A machine-learned model estimated all of the following values to approximate the stated functional; they are not calculations or measurements. Some random noise has been added.

The ML-DFT-HSE06 pair dissociation energy (energy needed to split the neutral pair into isolated neutral defects) for a single Mo vacancy in 1L molybdenum ditelluride after capturing an added Zn atom on top of the layer is about 2.59 eV.
Within the ML-DFT-HSE06 approximation, the association energy (energy cost of separating the pair) for neutral pair from neutral constituents for the copper–germanium complex (Cu(Ti)–Ge(Ti)) in rutile TiO2 takes the value -0.1 eV.
For the B(i)-Mo(i) complex in aluminium nitride, the binding energy Eb (neutral defects, positive if bound) at the ML-DFT-HSE06 level of theory is 2.2 eV.
Note that the ML-DFT-HSE06 pairwise binding energy for a defect pair in 1L tungsten disulfide with an extra Zr atom on the monolayer next to the As_S substitutional defect (remark: all defects neutral) is 2.5 eV.
When the Cr interstitial neighboring a B atom occupying a Cu lattice site in cubic Cu₂O (Pn3̄m, #224) is treated with ML-DFT-HSE06, the complex binding energy (neutral defects, positive if bound) is 2.5 eV.
If you need the binding energy (positive if they attract) (between neutral defects) for a substitutional Na impurity at the B site complexed with a substitutional Cl impurity at the As site (NaB–ClAs) in cubic BAs, ML-DFT-HSE06 gives 3.98 eV.
The ML-DFT-HSE06 result for the binding energy (positive if they attract) (between neutral defects) of interstitial B next to interstitial Pd in α-quartz SiO2 (P3221) is 3.5 eV.
With ML-DFT-HSE06, the complex binding energy (positive = bound) for neutral pair from neutral constituents for a strontium–indium defect pair (Sr_Zn–In_Zn) in cubic ZnS is 0.8 eV.
The value we adopt for the ML-DFT-HSE06 binding energy (positive if they attract) (between neutral defects) of the La–O complex (La(C)–O(i)) in carbon (C) (Fd-3m, No. 227) is 2.1 eV.
Modelling H on O's site next to interstitial N in anatase TiO2 (I41/amd) with ML-DFT-HSE06, one finds that the binding energy (positive if they attract) (between neutral defects) is about 1.7 eV.
ML-DFT-HSE06 binding energy (positive if they attract) (between neutral defects) for the (Tiᵢ + Zrᵢ) complex in indium(III) phosphide: 1.03 eV.
For Ga<sub>Cd</sub>-Au<sub>i</sub> in zinc-blende CdTe (F-43m, cubic), the ML-DFT-HSE06 binding energy E<sub>b</sub> (energy cost of separating the pair) for neutral defects is 0.7 eV.
For a system consisting of a vacancy of O next to interstitial Ag in Si2N2O (Cmc21), the ML-DFT-HSE06 binding energy (positive means attraction) for neutral pair from neutral constituents is about 2.1 eV.
We consider a complex of selenium incorporated on the oxygen sublattice and nickel incorporated on the lanthanum sublattice (Se_O–Ni_La) in hexagonal lanthanum oxide (P-3m1), for which the ML-DFT-HSE06 binding energy of the complex for neutral pair from neutral constituents (positive = bound) is about 1.3 eV.
The ML-DFT-HSE06 value of the binding energy (positive if they attract) (between neutral defects) for a N_i-Ru_Si pair in zircon-type ZrSiO4 is 2.4 eV.
Question: For a Ca-on-In substitution neighboring the Ni interstitial in cubic In$_2$O$_3$, what is the pairing energy for neutral pair from neutral constituents (positive if bound) in ML-DFT-HSE06? Answer: about 3.14 eV.
